Calculated results with some random noise added

formula & system & functional & remark & binding energy with the Fermi level at the host's own trapped hole's level [eV] \\
\hline
polar orthorhombic HfO2 & Si_Hf-Si_Hf pair & approximate HSE06 & the host may rearrange around Si_Hf–Si_Hf(+2) & 0.63 \\